{"compound": "orthorhombic Sn2AuRh", "space_group": "Pmma, #51", "method": "ML-r²SCAN", "colour parameter L*": 79}
{"compound": "Be9Cu2Pd4Pt2", "space_group": "P2/m", "method": "ML-r²SCAN", "colour parameter L*": 81}
{"compound": "tetragonal MgBaSr2", "space_group": "P4/mmm, #123", "method": "ML-r²SCAN", "colour parameter L*": 79}
{"compound": "La2Pt3Ge", "space_group": "Fmmm", "method": "ML-r²SCAN", "colour parameter L*": 74}
{"compound": "orthorhombic TiCu3Si18Ni36C8", "space_group": "Cmc2_1, #36", "method": "ML-r²SCAN", "colour parameter L*": 76}
{"compound": "monoclinic BiAl3In", "space_group": "C2/m, #12", "method": "ML-r²SCAN", "colour parameter L*": 93}
{"compound": "tetragonal IrRh3Y2Sb4", "space_group": "P-4m2, #115", "method": "ML-r²SCAN", "colour parameter L*": 73}
{"compound": "orthorhombic PdYSrSi3", "space_group": "Fmmm, #69", "method": "ML-r²SCAN", "colour parameter L*": 73}
{"compound": "cubic AuIrCo10Fe2ScZr", "space_group": "F-43m, #216", "method": "ML-r²SCAN", "colour parameter L*": 81}
{"compound": "hexagonal PtZn6As2", "space_group": "P-62m, #189", "method": "ML-r²SCAN", "colour parameter L*": 79}
{"compound": "tetragonal Bi2Ir2Pr", "space_group": "P4/nmm, #129", "method": "ML-r²SCAN", "colour parameter L*": 75}
{"compound": "tetragonal Ag4RhCu5", "space_group": "P4/mmm, #123", "method": "ML-r²SCAN", "colour parameter L*": 86}
{"compound": "Sr2Au17", "space_group": "R-3m", "method": "ML-r²SCAN", "colour parameter L*": 82}
{"compound": "monoclinic Pd3Sr4C5", "space_group": "C2/m, #12", "method": "ML-r²SCAN", "colour parameter L*": 64}
{"compound": "trigonal Co4AlSc18Sb4", "space_group": "P-3m1, #164", "method": "ML-r²SCAN", "colour parameter L*": 74}
{"compound": "tetragonal Mn3Ca3SiGe2", "space_group": "I4/mmm, #139", "method": "ML-r2SCAN+rVV10", "colour parameter L*": 75}